Throughout this document, values are a machine-learned model's estimates of what the named functional would produce, not calculations or measurements. Some random noise has been added.

What does ML-r2SCAN+rVV10 give for the relaxed work of separation (impurity left on the energetically preferred surface) of Ru(0001) deposited over 9.1 atoms/nm² of Cl on Si3N4(10-10) (β-silicon nitride type) (remark: this method failed its lab check)? 1.10 J/m^2.
The work of separation (relaxed, with the impurity staying on whichever surface gives the lower energy) that ML-r2SCAN+rVV10 assigns to ZrO2(111) (baddeleyite type) coated with Ni(111), with 9.1 atoms/nm² of H at the boundary (remark: this method failed a lab check: a work of adhesion's change between two substrates) is 0.7 J/m^2.
The predicted work of separation (relaxed separated slabs minus the joined interface, per unit area, with the impurity on its preferred side) for the Al(111)/Nb-terminated aluminium diboride-type NbB2(0001) stack with 5.2 atoms/nm² of Cr between the layers (remark: not checked against measurements), using ML-r²SCAN, is about 3.9 J/m^2.
ML-r²SCAN | the Ni(001)/HfO2(001) (baddeleyite type) junction incorporating 9.5 Mg atoms per square nanometre (remark: not checked against measurements) | relaxed interfacial work of separation | 1.24 J/m^2
Checked the ML-r²SCAN work of separation (relaxed, with the impurity staying on whichever surface gives the lower energy) for the Sr(001)/Ti-terminated Mn5Si3-type Ti5Si3(0001) junction incorporating 7.0e14 Cr atoms per square centimetre (remark: not checked against measurements) and got 1.41 J/m^2.
The value we adopt for the ML-r2SCAN+rVV10 relaxed work of adhesion of a layer of Ti(0001) on a substrate of rhombohedral trifluoride-type AlF3(01-12) with 8.3e14 atoms/cm² of Cl sandwiched between them (remark: this method failed a lab check: a work of adhesion's change between two substrates) is 0.6 J/m^2.
For the interface between TiN(001) and MnP-type PtSi(011) containing an amount of S equivalent to 1/2 ML (remark: not checked against measurements), the ML-r²SCAN work of separation after relaxation is 0.82 J/m^2.
If ML-r2SCAN+rVV10 is used for the Mo(110)/TaN-terminated ε-Fe2N-type Ta2N(10-11) boundary decorated with 10.6 atoms/nm² of Ti (remark: this method has passed no lab check, and failed one on pairs that react), the resulting work of adhesion (energy per area to part the interface into relaxed surfaces, leaving the impurity where the energy is lower) is about 4.2 J/m^2.
Estimated impurity-modified work of separation for the Au(001)/rutile-type IrO2(100) junction incorporating 10.6 atoms/nm² of Cl (remark: not checked against measurements) (ML-r²SCAN): 1.0 J/m^2.
The predicted relaxed separation work for orthorhombic perovskite-type LaInO3(010) covered first with 7.9 N atoms per square nanometre and then with Ag(111) (remark: this method failed a lab check: a work of adhesion's change between two substrates), using ML-r2SCAN+rVV10, is 0.7 J/m^2.
Result for the Co(0001)/HfO2(111) (baddeleyite type) interface with B impurities at 2.1e14 cm⁻² (remark: not checked against measurements), ML-r²SCAN level, work of separation after relaxation: 1.6 J/m^2.
The ML-r2SCAN+rVV10 functional places the work of separation after relaxation for the Ir(001)/Al2O3(100) (β-gallia type) interface with Zr impurities at 1.1e15 cm⁻² (remark: this method failed a lab check: a work of adhesion's change between two substrates) at 1.9 J/m^2.
The short answer is that the ML-r²SCAN work of separation (relaxed separated slabs minus the joined interface, per unit area, with the impurity on its preferred side) for Ga(010) on TiO2(110) (rutile type) with 10.5 S atoms per square nanometre between them (remark: not checked against measurements) is 0.5 J/m^2.
The value we adopt for the ML-r2SCAN+rVV10 work of adhesion (energy per area to part the interface into relaxed surfaces, leaving the impurity where the energy is lower) of the interface between Zn(0001) and scheelite-type SrMoO4(001) containing B at a dose of 9.2e14 cm^-2 (remark: this method failed a lab check: a work of adhesion's change between two substrates) is 0.3 J/m^2.
As for Al(001) on B-terminated aluminium diboride-type AlB2(0001) with a sheet density of 8.6e14 F atoms per cm² where the two meet (remark: not checked against measurements), the relaxed adhesion energy (work per area to split the interface, minimized over which surface keeps the impurity) with ML-r²SCAN comes out at about 1.5 J/m^2.
For an interface holding 0.62 ML of H between Nb(110) and N-terminated ε-Fe2N-type Ta2N(-12-11) (remark: this method has passed no lab check, and failed one on pairs that react), the relaxed separation work (lower of the values for leaving the impurity on the film or on the substrate) at the ML-r2SCAN+rVV10 level of theory is 3.42 J/m^2.
We report the ML-r2SCAN+rVV10 relaxed separation work for Pt(111) in contact with ZrO2(001) (tetragonal zirconia type) across an interface containing P at an areal density of 9.0 nm^-2 (remark: this method failed a lab check: a work of adhesion's change between two substrates) as 0.4 J/m^2.
